# Properties predicted by machine learning for real and hypothetical materials (not calculations)

When a NiAl(110) (Pm-3m)/NaBr(100) (Fm-3m) stack is calculated with ML-r²SCAN+rVV10 (remark: this method failed a lab check), the work of separation W_sep is 0.3 J/m^2.
When a LuIr₂(111) (Fd-3m)/Sc₂O₂Se(0001) (P6₃/mmc) stack is calculated with ML-r²SCAN+rVV10 (remark: this method failed a lab check), the work of separation W_sep is 1.9 J/m^2.
When a Bi₂TeO₆(110) (Cmce)/Rb₂TeCl₆(111) (Fm-3m) stack is calculated with ML-r²SCAN+rVV10 (remark: this method failed a lab check), the work of separation W_sep is 0.4 J/m^2.
We ran ML-r²SCAN+rVV10 on an YSi(010) (Cmcm)/HfN(100) (Fm-3m) stack (remark: this method failed a lab check) and found that its work of separation W_sep is 1.6 J/m^2.
When an YPt₂(111) (Fd-3m)/ScAl₃C₃(0001) (P6₃/mmc) stack is calculated with ML-r²SCAN+rVV10 (remark: this method failed a lab check), the work of separation W_sep is 3.0 J/m^2.
We ran ML-r²SCAN+rVV10 on a MoO₂(100) (P4₂/mnm)/LaGaO₃(100) (Pnma) stack (remark: this method failed a lab check) and found that its work of separation W_sep is 1.8 J/m^2.
When Cmc21 Ca3Ti2O7(100) on P63/mmc Pt2B(10-10) is calculated with ML-r²SCAN+rVV10 (remark: this method failed a lab check), the work of separation W_sep is 1.6 J/m^2.
When a PbI₂(0001) (P6₃mc) [4H polytype]/CsAgO(110) (I4/m) stack is calculated with ML-r²SCAN+rVV10 (remark: this method failed a lab check), the work of separation W_sep is 0.2 J/m^2.
When a ZrRh₃(100) (Pm-3m)/InP(100) (F-43m) stack, fit 2 is calculated with ML-r²SCAN+rVV10 (remark: this method failed a lab check), the work of separation W_sep is 3.9 J/m^2.
We ran ML-r²SCAN+rVV10 on a Cu(111) (Fm-3m)/ZrIr₃(100) (Pm-3m) stack (remark: this method failed a lab check) and found that its work of separation W_sep is 4.2 J/m^2.
When a W₅Si₃(110) (I4/mcm)/TeO₃(0001) (R-3c) stack is calculated with ML-r²SCAN+rVV10 (remark: this method failed a lab check), the work of separation W_sep is 6.0 J/m^2.
When a La(0001) (P6₃/mmc)/BaTiO₃(100) (Amm2) stack is calculated with ML-r²SCAN+rVV10 (remark: this method failed a lab check), the work of separation W_sep is 2.6 J/m^2.
When a ScAl₃(100) (Pm-3m)/MgTe(10-10) (P6₃mc) stack is calculated with ML-r²SCAN+rVV10 (remark: this method failed a lab check), the work of separation W_sep is 0.8 J/m^2.
When Pm-3m Ti3AlN(110) on Fm-3m KCl(100) is calculated with ML-r²SCAN+rVV10 (remark: this method failed a lab check), the work of separation W_sep is 0.7 J/m^2.
We ran ML-r²SCAN+rVV10 on a ZnF₂(100) (P4₂/mnm)/HfO₂(110) (Pca2₁) stack, fit 2 (remark: this method failed a lab check) and found that its work of separation W_sep is 1.8 J/m^2.
When a NdS(100) (Fm-3m)/PbS(100) (Fm-3m) stack is calculated with ML-r²SCAN+rVV10 (remark: this method failed a lab check), the work of separation W_sep is 1.0 J/m^2.